Approximate values from a learned model for materials that may not exist (not first-principles results)

| Crystal | Functional | Minimum distance across the interface d<sub>min</sub> [Å] |
|---|---|---|
| C(100) [Fd-3m]/ZnS(100) [F-43m] junction | ML-r2SCAN+rVV10 | 1.80 |
| RbAu(110) [Pm-3m]/SnS<sub>2</sub>(100) [P4<sub>2</sub>/mnm] junction, lattice match 3 | ML-r2SCAN+rVV10 | 2.72 |
| RhSi(100) [P2<sub>1</sub>3]/Ge(110) [Fd-3m] junction | ML-r2SCAN+rVV10 | 2.38 |
| Fm-3m SrS(100) on I-42d AgGaTe2(110), fit 2 | ML-r2SCAN+rVV10 | 2.39 |
| LaSb(100) [Fm-3m]/KTaO<sub>3</sub>(110) [Pm-3m] junction | ML-r2SCAN+rVV10 | 2.36 |
| RbErO<sub>2</sub>(10-14) [R-3m]/Al<sub>2</sub>O<sub>3</sub>(100) [C2/m] junction | ML-r2SCAN+rVV10 | 1.87 |
| CaTiO<sub>3</sub>(100) [Pnma]/LaSeF(0001) [P6<sub>3</sub>/mmc] junction | ML-r2SCAN+rVV10 | 2.24 |
| R-3m Ge4As2Te7(0001) on I-42m Ag2ZnSnS4(110), fit 2 | ML-r2SCAN+rVV10 | 2.83 |
| Zr<sub>2</sub>InN(0001) [P6<sub>3</sub>/mmc]/CrGeTe<sub>3</sub>(0001) [R-3] junction | ML-r2SCAN+rVV10 | 2.79 |
| LaSn<sub>3</sub>(111) [Pm-3m]/Nd(0001) [P6<sub>3</sub>/mmc] junction | ML-r2SCAN+rVV10 | 3.16 |
| K<sub>2</sub>Se<sub>3</sub>(110) [Cmc2<sub>1</sub>]/SiO<sub>2</sub>(10-10) [P3<sub>2</sub>21] junction, lattice match 2 | ML-r2SCAN+rVV10 | 2.22 |
| MoS<sub>2</sub>(0001) [P6<sub>3</sub>/mmc]/ZrB<sub>12</sub>(100) [Fm-3m] junction | ML-r2SCAN+rVV10 | 2.08 |
| P63/mmc Ta2GaC(0001) on P63/mmc Ru(10-10) | ML-r2SCAN+rVV10 | 2.49 |
| P63/mmc MoTe2(0001) on Pm-3m Sr3BiN(100), fit 2 | ML-r2SCAN+rVV10 | 3.14 |
| SnTe(111) [Fm-3m]/TiSb<sub>2</sub>(110) [I4/mcm] junction, lattice match 2 | ML-r2SCAN+rVV10 | 2.87 |
| LaRu<sub>2</sub>(100) [Fd-3m]/InTaO<sub>4</sub>(010) [P2/c] junction | ML-r2SCAN+rVV10 | 2.16 |
| Fe<sub>3</sub>Al<sub>2</sub>Si<sub>4</sub>(010) [Cmcm]/ZrW<sub>2</sub>(100) [Fd-3m] junction, lattice match 2 | ML-r2SCAN+rVV10 | 2.44 |
| ScCl<sub>3</sub>(0001) [R-3]/YOF(0001) [R-3m] junction | ML-r2SCAN+rVV10 | 3.10 |
| ZrSi<sub>2</sub>(010) [Cmcm]/Cu<sub>2</sub>HgSiTe<sub>4</sub>(001) [I-42m] junction | ML-r2SCAN+rVV10 | 2.39 |
| Cmcm Sr2Ta2O7(010) on Fd-3m Ge(111) | ML-r2SCAN+rVV10 | 2.00 |
| SrO<sub>2</sub>(001) [I4/mmm]/ErMg(110) [Pm-3m] junction, lattice match 2 | ML-r2SCAN+rVV10 | 1.99 |
| Fm-3m NaCl(110) on P2/c MgWO4(010) | ML-r2SCAN+rVV10 | 2.37 |
| Fm-3m HoTe(100) on Pm-3m ZrIr3(111) | ML-r2SCAN+rVV10 | 2.65 |
| Nd<sub>2</sub>O<sub>3</sub>(01-11) [P-3m1]/Ca<sub>2</sub>Si(001) [Pnma] junction | ML-r2SCAN+rVV10 | 2.22 |